A fitted model's guesses for real and hypothetical materials:

With ML-r2SCAN, we obtain for the (110) surface plane of strontium orthosilicate (I4/mmm) a predicted band gap at the surface of 3.93 eV.

With ML-r2SCAN+U, we obtain for the (21-31) surface plane of Ba1 Ni2 O8 Sb2 (R-3) a predicted band gap at the surface of 2.30 eV.

Calculations on the (10-11) surface of Na3N (P63/mmc) with ML-r2SCAN+rVV10 yield a predicted band gap at the surface of 0.41 eV.

Calculations on the (010) surface plane of Ba1 Ni1 S2 (Cmcm) with ML-r2SCAN+rVV10 yield a predicted band gap at the surface of 0.15 eV.

Calculations on the (12-1) surface plane of Ca2 O6 Ru1 Ta1 (P21/m) with ML-r2SCAN+U yield a predicted band gap at the surface of 0.40 eV.

With ML-r2SCAN, we obtain for the (011) surface plane of Ag2 S4 Zn3 (Ibam) a predicted band gap at the surface of 1.57 eV.

Calculations on the (0001) surface plane of O12 Sc2 Te3 (R-3c) with ML-r2SCAN yield a predicted band gap at the surface of 2.20 eV.

Calculations on the (100) surface plane of rutile copper(II) fluoride (P42/mnm) with ML-r2SCAN+U yield a predicted band gap at the surface of 1.19 eV.

With ML-r2SCAN, we obtain for the (100) surface of Rb4Ga9S9 (P-1) a predicted band gap at the surface of 2.06 eV.

Calculations on the (101) surface plane of lutetium niobate (I41/a) with ML-r2SCAN yield a predicted band gap at the surface of 4.12 eV.

Calculations on the (110) surface plane of Ba3 Cl1 Ga1 Se4 (I4/mcm) with ML-r2SCAN+rVV10 yield a predicted band gap at the surface of 2.82 eV.

Calculations on the (110) surface plane of B1 Ca1 S4 Y1 (P21/m) with ML-r2SCAN yield a predicted band gap at the surface of 2.06 eV.

Calculations on the (10-10) surface plane of B1 Mo1 Nd3 Se9 (P63) with ML-r2SCAN (remark: 4f levels left out) yield a predicted band gap at the surface of 0.74 eV.

With ML-r2SCAN+rVV10, we obtain for the (110) surface plane of Ge1 Hg2 Pb1 S4 (P21/c) a predicted band gap at the surface of 1.57 eV.

Calculations on the (11-20) surface plane of Mo3 O12 Rb2 Se1 (P63) with ML-r2SCAN yield a predicted band gap at the surface of 2.58 eV.

With ML-r2SCAN, we obtain for the (100) surface plane of Mo2 O8 Pr1 Tl1 (P4/nnc) (remark: 4f levels left out) a predicted band gap at the surface of 3.75 eV.